Surrogate-model predictions

silicon, Cu(i) with charge +2 | ML-predicted r2SCAN | hopping barrier for long-range diffusion 0.4 eV
zinc-blende AlAs, Ni_i, q = +2 | ML-predicted HSE06 | activation energy for migration 0.81 eV
In2O3, C_In–V_In complex [-2], bixbyite | estimated HSE06 | long-range migration barrier 2.73 eV
SiC (F-43m), Fe migration by the interstitial mechanism, 3C, charge +1 | ML-HSE06 | activation energy for migration 2.47 eV
wurtzite AlN, diffusing Ni interstitials carrying total charge +1 | estimated r2SCAN | long-range migration barrier 0.99 eV
TiO2 (I41/amd), Zn_Ti-V_Ti pair carrying total charge -6, anatase | surrogate r2SCAN | migration enthalpy 2.06 eV
GaAs (F-43m), vacancy-mediated sulfur diffusion, zinc-blende, on As's site, paired with a vacancy of As, charge 0 | ML-predicted r2SCAN | migration barrier 2.54 eV
fluorite-type NiSi2, Sc_Ni–V_Ni complex | ML-r2SCAN | rate-limiting migration barrier 3.36 eV